Machine-learning estimates for possibly hypothetical materials (not simulated directly)

formula & theory & remark & work of separation [J/m²] \\
\hline
Pnma BaCl2(100) on Fm-3m SnF3(100) & ML-r2SCAN+rVV10 & this method failed a lab check & 0.57 \\
I-42d CuGaS2(101) on F-43m BN(110) & ML-r2SCAN+rVV10 & this method failed a lab check & 0.45 \\
tetragonal CoGa3(111)/orthorhombic titanium monosilicide (110) interface & ML-r2SCAN+rVV10 & this method failed a lab check & 2.50 \\
trigonal lead metaantimonate (10-11)/cubic erbium arsenide (100) interface & ML-r2SCAN+rVV10 & this method failed a lab check & 1.41 \\